Estimated by a model fitted to DFT

When R-3m AgScO2(0001) on R-3m RbSmS2(0001) is calculated with ML-predicted r²SCAN+rVV10, the work of separation is 1.13 J/m².
We ran ML-predicted r²SCAN+rVV10 on P-421c Pd4Se(001) on C2/m CoGe(110) and found that its work of separation is 3.54 J/m².
We ran ML-predicted r²SCAN+rVV10 on a PrPt₂(110) [Fd3̄m]/Na₂PtO₂(010) [Immm] junction (remark: this method failed a lab check: work of separation) and found that its work of separation is 1.51 J/m².
When a molybdenum dioxide (001) [P4₂/mnm]/YCu₅(101̄0) [P6/mmm] junction is calculated with ML-predicted r²SCAN+rVV10, the work of separation is 2.79 J/m².
When Pnma BiF3(101) on Fm-3m PbS(111) is calculated with ML-predicted r²SCAN+rVV10, the work of separation is 0.39 J/m².
When Pm-3m FeCo(110) on Fd-3m ScNi2(100) is calculated with ML-predicted r²SCAN+rVV10, the work of separation is 4 J/m².
We ran ML-predicted r²SCAN+rVV10 on P4/mbm Nb3Si2(110) on Fm-3m SrTe(100) (remark: this method failed a lab check: work of separation) and found that its work of separation is 1.07 J/m².
When a calcium(110) [Fm3̄m]/thulium oxyiodide (001) [P4/nmm] junction is calculated with ML-predicted r²SCAN+rVV10 (remark: this method failed a lab check: work of separation), the work of separation is 0.86 J/m².
We ran ML-predicted r²SCAN+rVV10 on Pm-3m TbHg(111) on Pm-3m Ti3InN(111) and found that its work of separation is 2.83 J/m².
When a nickel arsenide (101̄1) [P6₃/mmc]/Zr₅Te₆(101̄1) [P3̄m1] junction is calculated with ML-predicted r²SCAN+rVV10, the work of separation is 1.32 J/m².
We ran ML-predicted r²SCAN+rVV10 on a gold(100) [Fm3̄m]/Ti₅Te₄(100) [I4/m] junction and found that its work of separation is 1.22 J/m².
When C2 Ni5Ge3(100) on Fd-3m Si(110) is calculated with ML-predicted r²SCAN+rVV10 (remark: this method failed a lab check: work of separation), the work of separation is 3.25 J/m².
We ran ML-predicted r²SCAN+rVV10 on a V₃B₂(100) [P4/mbm]/digallium pentatelluride (121) [I4/m] junction (remark: this method failed a lab check: work of separation) and found that its work of separation is 3.12 J/m².
When P63/mmc SrAgP(10-14) on I4/mmm K2UO4(001) is calculated with ML-predicted r²SCAN+rVV10, the work of separation is 0.49 J/m².
We ran ML-predicted r²SCAN+rVV10 on a tantalum monoboride (010) [Cmcm]/zinc antimonate (100) [P4₂/mnm] junction (remark: this method failed a lab check: work of separation) and found that its work of separation is 4.39 J/m².
We ran ML-predicted r²SCAN+rVV10 on a pentatitanium trisilicide (101̄0) [P6₃/mcm]/LiZn(110) [Fd3̄m] junction and found that its work of separation is 2.7 J/m².